Machine-learning estimates, not calculations

Fm-3m Ir(100) on P4/mmm MnIr(112)
functional: ML-estimated r2SCAN+rVV10
work of separation (WoS): 5.16 J m-2

I4/mmm MoSi$_2$ (110)/P4/mmm K$_2$PdCl$_4$ (111) junction
functional: ML-estimated r2SCAN+rVV10
remark: this method failed a lab check: work of separation
work of separation (WoS): 1.4 J m-2

P6/mmm YB2(10-11) on P63/mmc BaAgP(10-10)
functional: ML-estimated r2SCAN+rVV10
remark: this method failed a lab check: work of separation
work of separation (WoS): 1.15 J m-2

Fm$\bar{3}$m LuS (100)/I4/mmm Ba$_4$As$_2$O (001) junction
functional: ML-estimated r2SCAN+rVV10
remark: this method failed a lab check: work of separation
work of separation (WoS): 0.66 J m-2

P4/nmm CuMnAs (100)/Fm$\bar{3}$m Ag (110) junction
functional: ML-estimated r2SCAN+rVV10
work of separation (WoS): 1.89 J m-2

Fd-3m ZrMo2(100) on P-3m1 CaI2(0001)
functional: ML-estimated r2SCAN+rVV10
remark: this method failed a lab check: work of separation
work of separation (WoS): 0.54 J m-2

P4/mmm PdHg(110) on F-43m BAs(110)
functional: ML-estimated r2SCAN+rVV10
remark: this method failed a lab check: work of separation
work of separation (WoS): 1.48 J m-2

Pnnm Pd2B(010) on P42/mnm SnO2(110)
functional: ML-estimated r2SCAN+rVV10
remark: this method failed a lab check: work of separation
work of separation (WoS): 1.66 J m-2